| crystal | symmetry | case | theory | remark | result |
|---|---|---|---|---|---|
| melt-quenched amorphous B27H15Ni58 (2.823 g/cc) | - | - | ML-r2SCAN+rVV10 | a learned potential made the glass | Young's modulus 280 GPa |
| amorphous Si65Ca23La12 oxide | - | - | ML-r2SCAN+rVV10 | a learned potential made the glass | density 3.12 g/cm³ |
| CsLiMo3O10 (cesium lithium molybdenum oxide) | R3m | interstitial lithium (Li_i) diffusion, ion charge: 1, path: the easiest | ML-r2SCAN on a learned potential's paths | - | migration barrier 0.53 eV |
| PdTiO4 (palladium titanium oxide) | P21212 | (201) facet | ML-r2SCAN meta-GGA | - | surface energy 1.36 J/m² |
| magnesium metagermanate | Cmcm | aluminum dopant on a magnesium site | ML-r2SCAN with HSE06 band edges | further charges may be stable | transition level above valence band (+1/0) 4.74 eV |
| junction between InP and HgCdSe (Hg fraction 0.1875) on GaSb(001) | - | - | ML-HSE06+SOC | this method failed a lab check | hole barrier from the first layer into the second 0.34 eV |
| amorphous Ni49Fe30Al11Zr10 | - | - | ML-r2SCAN meta-GGA | a learned potential made the glass | formation energy -0.15 eV/atom |
| amorphous Ti39Li24Ta19Ge18 oxide | - | - | ML-r2SCAN+rVV10 | a learned potential made the glass | Young's modulus 93 GPa |
| LaMg2NbN4 | P3121 | - | ML-r2SCAN meta-GGA | - | formation energy -1.26 eV per atom |
| B1 Mg1 Na1 O3(20-3) | C2/m | from the bulk band edges | ML-r2SCAN meta-GGA | - | ionization potential 5.53 eV |
| HfRh3 on Si(001), with segregated Ti | - | - | ML-r2SCAN meta-GGA | - | interface energy -0.96 J/m² |
| GaAs0.5625P0.4375/Al0.3125Ga0.6875As0.75Sb0.25 on GaAs(001) | - | - | ML-HSE06+SOC | this method failed a lab check | electron barrier from the first layer into the second 0.05 eV |
| Na2InGaTe4 (sodium indium gallium telluride) | I-4 | - | ML-r2SCAN+rVV10 | - | predicted band gap 1.84 eV |
| elpasolite Cs2KFeF6 | - | - | ML-r2SCAN, quasi-harmonic to first order | - | mean linear thermal expansion at 300 K by r2SCAN 27.6 10⁻⁶/K |
| lithium potassium molybdate | Cc | oxygen vacancy migration, ion charge: -2, path: the easiest | ML-r2SCAN on a learned potential's paths | - | migration barrier 0.52 eV |
| amorphous Si82Ga18 oxide | - | - | ML-r2SCAN+rVV10 | a learned potential made the glass | formation energy -2.78 eV/atom |
| Fd-3m MgCu2(111) on Pnma Sb2S3(100) | - | - | ML-r2SCAN+rVV10 | this method failed a lab check | work of separation 1.59 J/m² |
| Fm-3m Ir(100) on P63mc InN(10-10) | - | - | ML-r2SCAN+rVV10 with HSE06 band edges | this method failed a lab check | electron barrier -0.54 eV |
| MnI3 (2L) | - | - | ML-r2SCAN+rVV10 | this method failed a lab check | work of separation 0.244 J/m² |
| Ba6 C2 Ge3 Si4(130) | C2221 | from the bulk band edges | ML-r2SCAN meta-GGA | - | ionization potential 2.88 eV |
| Cu1 N4 S8 V8 | R-3m | - | ML-r2SCAN meta-GGA | - | shear modulus 57 GPa |
| Li-Sc-Zn-Ga compound LiScZn2Ga2 | R-3m | - | ML-r2SCAN meta-GGA | - | resistivity at 300 K 20.0 μΩ cm |
| Rb-La-Au compound RbLa3Au2 | P6/mmm | (0001) facet | ML-r2SCAN meta-GGA | - | work function 2.10 eV |
| copper antimony ditelluride | P3m1 | - | ML-r2SCAN+rVV10, quasi-harmonic to first order | - | mean linear thermal expansion at 300 K by r2SCAN 16.1 10⁻⁶/K |